Crystal & Symmetry & Case & Method & Remark & Result \\
\hline
stack with a mixed oxide of cerium (50%) and dysprosium (50%) between amorphous SiO$_{2}$ and amorphous HfO$_{2}$ & - & - & ML-r²SCAN & a learned potential made the glass; this method failed a lab check; the HfO2 is largely crystalline & threshold-voltage change (ΔV$_{TH}$) -0.445 V \\
Ti$_{3}$NbGe$_{2}$ & Pm, no. 6 & - & ML-r2SCAN, quasi-harmonic to first order & - & r²SCAN orientation-averaged coefficient of linear thermal expansion at room temperature 8.2 10⁻⁶/K \\
Ti$_{3}$Cu on top of SiO$_{2}$ & - & - & ML-r²SCAN & a learned potential made the glass & ideal work of separation with unrelaxed surfaces 2.71 J/m2 \\
Al$_{2}$SiO$_{5}$(101)/TiAl(101) interface & - & - & ML-r2SCAN+rVV10 & this method failed a lab check & work of separation (WoS) 1.22 J/m2 \\
Rb$_{2}$IPuO$_{6}$ & Fm$\bar{3}$m, no. 225 & - & ML-r²SCAN & - & predicted energy band gap 0.58 eV \\
Ta$_{3}$HfC(011) slab & Cmcm, no. 63 & - & ML-r²SCAN & - & electron work function 4.03 eV \\
Ir7In3 & Amm2 & - & ML-r²SCAN & - & formation enthalpy -0.03 eV per atom \\
Sr$_{3}$Cr$_{2}$O$_{8}$ & P$\bar{1}$, no. 2 & - & ML-r2SCAN+U & - & average electron effective mass 7.8 mₑ \\
HfGaCuS$_{5}$ & P$\bar{3}$1m, no. 162 & nickel substituting for copper (NiCu) & ML-r2SCAN+rVV10 with HSE06 band edges & further charges may be stable & charge-state transition level (0/-1) referenced to the VBM 0.80 eV \\
Li$_{8}$ZnNi$_{3}$Mo$_{8}$O$_{32}$ & P1, no. 1 & - & ML-r2SCAN+U and HSE06 & - & ε$_{s}$ 8.2 \\
HTe$_{2}$PO$_{6}$ & P2$_{1}$/c, no. 14 & - & ML-HSE & - & predicted energy band gap 4.68 eV \\
Al$_{3}$Zn$_{3}$Bi$_{2}$Ir$_{2}$W & P31m, no. 157 & - & ML-r²SCAN & - & formation enthalpy -0.22 eV per atom \\
amorphous Si60B16Mn13Na11 oxide & - & - & ML-r2SCAN with HSE06's shift & a learned potential made the glass; this method failed a lab check & predicted Tauc gap energy E$_{T}$ 4.65 eV \\
PdSe$_{2}$ monolayer supported on Ga(010) & - & - & ML-r2SCAN+rVV10 with HSE06 band edges & this method failed a lab check & electron injection barrier 0.93 eV \\
NaBi$_{3}$O$_{4}$I$_{2}$ & Amm2, no. 38 & - & ML-r2SCAN, quasi-harmonic to first order & - & r²SCAN orientation-averaged coefficient of linear thermal expansion at room temperature 18.1 10⁻⁶/K \\
Ti5ZnCr3Pd6 & P-42m & - & ML-r²SCAN & - & plasma frequency ω$_{p}$ 2.83 eV \\
LaOF(101)/tetragonal HfO$_{2}$(001) stack & - & - & ML-r2SCAN+rVV10 with HSE06 band edges & - & valence-band edge of LaOF above that of HfO$_{2}$ 0.93 eV \\
Ti$_{6}$Bi$_{12}$PdO$_{31}$ & Cc, no. 9 & oxygen-site vacancy (VO), Δμ at the growth limit of lowest defect ΔH$_{f}$ & ML-r2SCAN with HSE06 band edges & further charges may be stable & midgap formation energy 0.97 eV \\
InSe monolayer supported on HfTe$_{2}$ & - & - & ML-r2SCAN+rVV10 & - & work of separation without relaxation 0.26 J/m2 \\
amorphous silicon-carbon-nitrogen-oxygen (32 at.% Si, 13 at.% C, 38 at.% N and 17 at.% O, 2.983 g/cm3) & - & - & ML-r2SCAN+rVV10 & a learned potential made the glass & E$_{form}$ -1.14 eV per atom \\
C$_{18}$H$_{14}$O$_{2}$Se$_{2}$ & P$\bar{1}$, no. 2 & - & ML-r2SCAN+rVV10 & - & m$_{h}$* 4.6 mₑ \\
Hf$_{3}$Fe$_{2}$Rh$_{3}$Sn$_{3}$(113) slab & P4/mmm, no. 123 & - & ML-r²SCAN & - & surface energy 1.65 J/m2 \\
Nb$_{3}$Cr$_{3}$OSi & Ia$\bar{3}$, no. 206 & - & ML-r2SCAN, quasi-harmonic to first order & - & r²SCAN orientation-averaged coefficient of linear thermal expansion at room temperature 7.0 10⁻⁶/K \\
PbSnO$_{4}$(001) slab & I4$_{1}$/a, no. 88 & - & ML-r²SCAN & - & ionization potential (IP) 7.69 eV \\